These calculated values have been blurred a little, so none is exact.

For the conduction band offset Ec(β-AlIn0.5Ga0.5O3) − Ec(β-In0.25Ga1.75O3) of a β-(In0.125Ga0.875)2O3/β-AlIn0.5Ga0.5O3 heterostructure, pseudomorphic on β-In0.25Ga1.75O3(−201), approximate dielectric-dependent hybrid+SOC yields about 0.42 eV.
[approximate dielectric-dependent hybrid+SOC] The conduction band offset Ec(β-Al0.75In0.5Ga0.75O3) − Ec(β-Al0.75Ga1.25O3) for a β-(Al0.375Ga0.625)2O3/β-Al0.75In0.5Ga0.75O3 heterostructure, pseudomorphic on β-Ga2O3(−201) is about -0.3 eV.
Note on Al0.875Ga0.125As0.5625P0.4375/Ge on GaAs(110) (remark: this method failed a lab check: barrier for electrons): conduction band offset Ec(Ge) − Ec(Al0.875Ga0.125As0.5625P0.4375) with approximate HSE06+SOC is about -0.10 eV.
Note on an AlGaAs (37.5% Al)/InAlP (31.25% In) heterostructure, pseudomorphic on GaAs(001): conduction band offset Ec(In0.3125Al0.6875P) − Ec(Al0.375Ga0.625As) with approximate HSE06+SOC is -0.13 eV.
The approximate dielectric-dependent hybrid+SOC prediction for the conduction band offset Ec(β-In0.25Ga1.75O3) − Ec(β-Ga2O3) of a β-Ga2O3/β-(In0.125Ga0.875)2O3 heterostructure, pseudomorphic on β-Al0.5Ga1.5O3(010) is about 0.06 eV.
